Machine-learning estimates, not calculations

We ran estimated r2SCAN+rVV10 on a PrPt2(111) (Fd-3m)/Re(0001) (P63/mmc) stack and found that its work of separation is 3.96 J/m^2. We ran estimated r2SCAN+rVV10 on I4/mmm In(001) on I4/mmm TiAl3(001) and found that its work of separation is 2.23 J/m^2. When Pm-3n V3Si(110) on Fm-3m Ac(110) is calculated with estimated r2SCAN+rVV10, the work of separation is 2.7 J/m^2. We ran estimated r2SCAN+rVV10 on a W(110) (Pm-3n)/Sc3InN(110) (Pm-3m) stack and found that its work of separation is 3.45 J/m^2. We ran estimated r2SCAN+rVV10 on Au(001) on top of andalusite-type Al2SiO5(101) (remark: this method failed a lab check: a work of adhesion's change between two substrates) and found that its work of separation is 0.64 J/m^2. We ran estimated r2SCAN+rVV10 on a Hf3Si2(111) (P4/mbm)/ScGe(001) (Cmcm) stack and found that its work of separation is 2.83 J/m^2. We ran estimated r2SCAN+rVV10 on a CoPt(101) (P4/mmm)/HfB2(11-20) (P6/mmm) stack and found that its work of separation is 3.89 J/m^2. When a SrZrO3(010) (Pnma)/Cu2ZnSnSe4(100) (I-4) stack is calculated with estimated r2SCAN+rVV10, the work of separation is 0.51 J/m^2. We ran estimated r2SCAN+rVV10 on a Re(0001) (P63/mmc)/Pt3Si(110) (C2/m) stack and found that its work of separation is 4.67 J/m^2. When a Ti3O(10-10) (P-31c)/CdP2(010) (Pna21) stack is calculated with estimated r2SCAN+rVV10 (remark: this method failed a lab check: work of separation), the work of separation is 2.73 J/m^2. We ran estimated r2SCAN+rVV10 on a ScS(100) (Fm-3m)/Sr3SiO(010) (Pnma) stack (remark: this method failed a lab check: work of separation) and found that its work of separation is 0.87 J/m^2. When Im-3m W(110) on Pm-3m KMgH3(110) is calculated with estimated r2SCAN+rVV10 (remark: this method failed a lab check: work of separation), the work of separation is 1.96 J/m^2. When Hf(0001) on top of Ta-ended ε-Fe2N-type Ta2N(0001) is calculated with estimated r2SCAN+rVV10 (remark: this method has passed no lab check, and failed one on pairs that react), the work of separation is 4.97 J/m^2. When Au(111) on top of Al2O3(01−12) (corundum type) is calculated with estimated r2SCAN+rVV10 (remark: this method failed a lab check: a work of adhesion's change between two substrates), the work of separation is 0.85 J/m^2. We ran estimated r2SCAN+rVV10 on R-3m BaNiF6(11-20) on Fm-3m Na2Se(111) and found that its work of separation is 0.87 J/m^2. We ran estimated r2SCAN+rVV10 on a CuAu(001) (P4/mmm)/Cu2SiS3(010) (Cc) stack (remark: this method failed a lab check: work of separation) and found that its work of separation is 1.85 J/m^2.